Estimated by a model fitted to DFT

Crystal & Space group & Case & Functional & Result \\
\hline
theta-Al2O3 & - & nearest-neighbor pair of N substituting for O and C in place of one O atom & surrogate HSE06 & binding energy (positive if they attract) (C_O(0) + N_O(0) → C_O–N_O(0)) 1.83 eV \\
monoclinic HfO2 & P21/c & W on Hf's site next to interstitial Mn & surrogate HSE06 & binding energy (positive if they attract) (W_Hf(+2) + Mn_i(+3) → W_Hf–Mn_i(+5)) -0.95 eV \\
monoclinic ZrO2 & - & In on Zr's site next to interstitial Cl & ML-estimated HSE06 & binding energy associated with In_Zr(0) + Cl_i(+2) → In_Zr–Cl_i(+2) 1.09 eV \\
bixbyite Y2O3 & - & Be on Y's site next to S on O's site & ML-predicted HSE06 & energy lowering upon pairing, Be_Y(+1) + S_O(+2) → Be_Y–S_O(+3) 3.94 eV \\
cubic BAs & F-43m & interstitial Fe next to interstitial Na & ML-predicted HSE06 & binding energy (positive if they attract) (between neutral defects) 0.3 eV \\
beta-Ga2O3 & C2/m & Be at a Ga site next to substitutional Nb on the Ga sublattice & ML-HSE06 & binding energy with pair and constituents neutral 3.01 eV \\
cuprite Cu2O & - & V_O-Ni_i complex & ML-estimated HSE06 & binding energy (positive if they attract) (v_O(0) + Ni_i(+1) → v_O–Ni_i(+1)) 0.54 eV \\
rutile TiO2 & - & Te on the O sublattice paired with a vacant O site at nearest-neighbour distance & ML-estimated HSE06 & association energy for Te_O(0) + v_O(0) → Te_O–v_O(0) 0.44 eV \\